# Predictions of a model fitted to DFT for possibly hypothetical materials

Crystal	Space group	Case	Method	Remark	Transition level above valence band (+1/0) [eV]
cubic Ag₃TaSe₄	No. 215	Pm_Ag	ML-r2SCAN with HSE06 band edges	further charges may be stable; 4f levels left out	1.2
BaLa2S4	Cc	S vacancy	ML-r2SCAN with HSE06 band edges	further charges may be stable	2.8
tetragonal ordered CdSn₀.₅Ge₀.₅N₂	No. 82	V_N	ML-DD-RSH-CAM	further charges may be stable	1.4
Sr4RhTaO8	Cmmm	La on Sr's site	ML-hybrid DFT (HSE06)	further charges may be stable	3.0
cubic CdSe	No. 216	Dy_Cd	ML-r2SCAN+rVV10 with HSE06 band edges	further charges may be stable; 4f levels left out	1.5
rhombohedral NaYS₂	No. 166	Mg_Na	ML-r2SCAN with HSE06 band edges	further charges may be stable	3.2
rhombohedral Mg₂P₂Se₆	No. 148	I_Se	ML-hybrid DFT (HSE06)	further charges may be stable	1.6
monoclinic MgSiO₃	No. 15	Oᵢ	ML-hybrid DFT (HSE06)	further charges may be stable	0.8
rhombohedral CaMg₃(CO₃)₄	No. 155	substitutional vanadium impurity at the Mg site	ML-r2SCAN with HSE06 band edges	further charges may be stable	3.7
gamma-Mg₂SiO₄	-	Bi_O	ML-hybrid DFT (HSE06)	further charges may be stable	3.8
tetragonal BaAgTeF	No. 129	Sr_Ag	ML-hybrid DFT (HSE06)	further charges may be stable	2.2
rhombohedral ordered Hg₀.₅Cd₀.₅Se₀.₅S₀.₅	No. 160	Liᵢ	ML-hybrid DFT (HSE06)	further charges may be stable	0.7